Machine-learning estimates, not calculations

* tetragonal Hf3Ge(100) on top of tetragonal NbGa3(001): ML-estimated r²SCAN+rVV10 interface separation energy 3.32 J/m^2
* monoclinic Sr2Ru3O10(10-1) on top of tetragonal YSi2(001): ML-estimated r²SCAN+rVV10 interface separation energy 4.21 J/m^2
* monoclinic Ca3WO6(010) on top of orthorhombic LaScO3(001): ML-estimated r²SCAN+rVV10 interface separation energy 2.62 J/m^2
* orthorhombic CaNb2O6(100) on top of monoclinic SrBiO3(011): ML-estimated r²SCAN+rVV10 interface separation energy 1.37 J/m^2
* orthorhombic ZrO2(110) on top of TiO2(101) [I41/amd]: ML-estimated r²SCAN+rVV10 interface separation energy 1.85 J/m^2
* Zr(0001)/Sn-terminated orthorhombic perovskite-type SrSnO3(010) stack: ML-estimated r²SCAN+rVV10 (remark: this method failed a lab check: a work of adhesion's change between two substrates) work of interfacial separation per unit area 5.32 J/m^2
* cubic SrF2(111) on top of cubic Rb2SnCl6(111): ML-estimated r²SCAN+rVV10 interface separation energy 0.32 J/m^2
* hexagonal Mg(10-10) on top of hexagonal VB2(10-11): ML-estimated r²SCAN+rVV10 interface separation energy 2.17 J/m^2
* tetragonal MoO2(100) on top of orthorhombic IrGe(011): ML-estimated r²SCAN+rVV10 interface separation energy 0.98 J/m^2
* P-3m1 Ti2O(01-11) on Pnma Sn2S3(001): ML-estimated r²SCAN+rVV10 (remark: this method failed a lab check: work of separation) interface separation energy 2.41 J/m^2
* P6/mmm BaAg5(0001) on I4/mcm KN3(100): ML-estimated r²SCAN+rVV10 (remark: this method failed a lab check: work of separation) interface separation energy 0.61 J/m^2
* cubic PaN(111) on top of tetragonal TaRu(101): ML-estimated r²SCAN+rVV10 interface separation energy 4.12 J/m^2
* orthorhombic NiGe(101) on top of monoclinic InTaO4(110): ML-estimated r²SCAN+rVV10 (remark: this method failed a lab check: work of separation) interface separation energy 1.28 J/m^2
* cubic ScSe(100) on top of tetragonal ZnGeP2(100): ML-estimated r²SCAN+rVV10 (remark: this method failed a lab check: work of separation) interface separation energy 1.19 J/m^2
* hexagonal Re(10-11) on top of rhombohedral Cr2O3(01-12): ML-estimated r²SCAN+rVV10 (remark: this method failed a lab check: work of separation) interface separation energy 2.68 J/m^2
* tetragonal Co2B(101) on top of cubic Ir(111): ML-estimated r²SCAN+rVV10 interface separation energy 5.07 J/m^2
* R-3m TlSbTe2(01-12) on I4/mmm Pr2O2Te(101): ML-estimated r²SCAN+rVV10 interface separation energy 0.47 J/m^2
* P63/mmc Ru(10-11) on R-3m B(10-11): ML-estimated r²SCAN+rVV10 (remark: this method failed a lab check: work of separation) interface separation energy 4.49 J/m^2
* rhombohedral GaGeTe(0001) on top of cubic TmN(100): ML-estimated r²SCAN+rVV10 interface separation energy 0.44 J/m^2
* Ba(110)/SiO2(111) (α-cristobalite type) stack: ML-estimated r²SCAN+rVV10 (remark: this method failed a lab check: a work of adhesion's change between two substrates) work of interfacial separation per unit area 1.52 J/m^2
* cubic HfMo2(111) on top of tetragonal GeO2(101): ML-estimated r²SCAN+rVV10 (remark: this method failed a lab check: work of separation) interface separation energy 5.34 J/m^2
* hexagonal NbB2(10-11) on top of tetragonal Si3Ge(112) [diamond structure (110)]: ML-estimated r²SCAN+rVV10 (remark: this method failed a lab check: work of separation) interface separation energy 2.23 J/m^2
* tetragonal NbIr(100) on top of rhombohedral NaErS2(0001): ML-estimated r²SCAN+rVV10 (remark: this method failed a lab check: work of separation) interface separation energy 1.4 J/m^2
* orthorhombic Ni2Si(100) on top of hexagonal Tl(10-10): ML-estimated r²SCAN+rVV10 interface separation energy 1.95 J/m^2
* P63/mmc Cd(10-11) on Pm-3n Nb3Sn(100): ML-estimated r²SCAN+rVV10 interface separation energy 2.5 J/m^2
* Pbam Ru5Si3(010) on P21/c Sr2B2O5(001): ML-estimated r²SCAN+rVV10 (remark: this method failed a lab check: work of separation) interface separation energy 1.38 J/m^2
* tetragonal IrO2(100) on top of tetragonal AuI(001): ML-estimated r²SCAN+rVV10 (remark: this method failed a lab check: work of separation) interface separation energy 0.45 J/m^2
* cubic SrHg(100) on top of orthorhombic Sr3P4(100): ML-estimated r²SCAN+rVV10 (remark: this method failed a lab check: work of separation) interface separation energy 1.59 J/m^2
* orthorhombic YGe(111) on top of cubic Pd(111): ML-estimated r²SCAN+rVV10 interface separation energy 3.51 J/m^2
* tetragonal MoO2(100) on top of rhombohedral Y2C(0001): ML-estimated r²SCAN+rVV10 interface separation energy 3.25 J/m^2
* Ba(110) on TiB(101) (FeB structure): ML-estimated r²SCAN+rVV10 (remark: this method has passed no lab check, and failed one on pairs that react) work of interfacial separation per unit area 2 J/m^2
* Cr(110)/B-terminated aluminium diboride-type HfB2(0001) stack: ML-estimated r²SCAN+rVV10 (remark: this method has passed no lab check, and failed one on pairs that react) work of interfacial separation per unit area 5.57 J/m^2